Yb3Ge5/AlP(001) contact / ML-r2SCAN with HSE06 band edges (remark: this method failed a lab check) / hole barrier 1.94 eV
ZrRh3 on H-terminated diamond(110) / ML-r2SCAN with HSE06 band edges (remark: this method failed a lab check) / hole barrier 0.67 eV
ErGa3/CdS(0001) contact / ML-r2SCAN with HSE06 band edges (remark: this method failed a lab check; 4f levels left out) / hole barrier 2.52 eV
W2B/AlGaN2(10-10) contact / ML-r2SCAN with HSE06 band edges (remark: this method failed a lab check) / hole barrier 2.70 eV
VZn3/ZnTe(001) contact / ML-r2SCAN with HSE06 band edges (remark: this method failed a lab check) / hole barrier 0.67 eV
YNi/O-terminated diamond(001) contact / ML-r2SCAN with HSE06 band edges (remark: this method failed a lab check) / hole barrier 1.53 eV
ZrN on In2AsP(001) / ML-r2SCAN with HSE06 band edges (remark: this method failed a lab check) / hole barrier 0.80 eV
MoPt2Si3/AlN(000-1) contact / ML-r2SCAN with HSE06 band edges (remark: this method failed a lab check) / hole barrier 3.61 eV
PdCu/InP(001) contact / ML-r2SCAN with HSE06 band edges (remark: this method failed a lab check) / hole barrier 0.94 eV
Y2Au on GaN(000-1) / ML-r2SCAN with HSE06 band edges (remark: this method failed a lab check) / hole barrier 2.65 eV
Mg2Au/3C-SiC(001) contact / ML-r2SCAN with HSE06 band edges (remark: this method failed a lab check) / hole barrier 1.75 eV
RuAl/Si(001) contact / ML-r2SCAN with HSE06 band edges (remark: this method failed a lab check) / hole barrier 0.48 eV
BaSi on 6H-SiC(0001) / ML-r2SCAN with HSE06 band edges (remark: this method failed a lab check) / hole barrier 2.25 eV
La2Sb/6H-SiC(0001) contact / ML-r2SCAN with HSE06 band edges (remark: this method failed a lab check) / hole barrier 2.15 eV
PdCoO2/GaN(10-10) contact / ML-r2SCAN with HSE06 band edges (remark: this method failed a lab check) / hole barrier 1.66 eV
YIr/InGaP2(001) contact / ML-r2SCAN with HSE06 band edges (remark: this method failed a lab check) / hole barrier 1.19 eV
ZrGe/SiGe(001) contact / ML-r2SCAN with HSE06 band edges (remark: this method failed a lab check) / hole barrier 0.48 eV
NiGa/AlN(000-1) contact / ML-r2SCAN with HSE06 band edges (remark: this method failed a lab check) / hole barrier 2.86 eV
TaGe2/F-terminated diamond(111) contact / ML-r2SCAN with HSE06 band edges (remark: this method failed a lab check) / hole barrier 4.29 eV
PtIn2 on Ge(111) / ML-r2SCAN with HSE06 band edges (remark: this method failed a lab check) / hole barrier -0.05 eV
LaRh2/c-BN(001) contact / ML-r2SCAN with HSE06 band edges (remark: this method failed a lab check) / hole barrier 2.00 eV
NbIr/InAlAs2(110) contact / ML-r2SCAN with HSE06 band edges (remark: this method failed a lab check) / hole barrier 0.92 eV
PdCoO2/ZnO(0001) contact / ML-r2SCAN with HSE06 band edges (remark: this method failed a lab check) / hole barrier 1.70 eV
ScPt/SiGe(110) contact / ML-r2SCAN with HSE06 band edges (remark: this method failed a lab check) / hole barrier 0.46 eV